Calculated results with some random noise added

crystal  space group  case  theory  remark  result
bulk 2H-tungsten(IV) sulfide  -  interstitial vanadium diffusion, 2+ charge state, unpaired electrons: 3  approximate HSE06  r2SCAN's barrier changed by -0.15 eV from the smaller supercell to the larger, so it may not be converged in the cell's size  E_mig within the (0 0 1) plane 1.32 eV
monoclinic zirconium(IV) oxide  -  interstitial Ta (Ta_{i}) diffusion, 5+ charge state  approximate r²SCAN  The lowest form's or the saddle's largest moves, in the smaller cell and then in HSE06, add up to over 0.8 Å, so HSE06's value is less sure  migration barrier along [1 0 1] 2.07 eV
garnet Y3Al5O12  -  interstitial Ge (Ge_{i}) diffusion, 4+ charge state  approximate r²SCAN  r2SCAN's barrier changed by -0.59 eV from the smaller supercell to the larger, so it may not be converged in the cell's size; In r2SCAN a form with the displaced host atom further from the guest, or the host further rearranged, lies up to 0.6 eV below the lowest compact form  barrier to long-range migration in three dimensions 1.59 eV
ZnS  F-43m  In migration by the interstitial mechanism, zinc-blende, charge +1  approximate HSE06  -  barrier to long-range migration in three dimensions 0.65 eV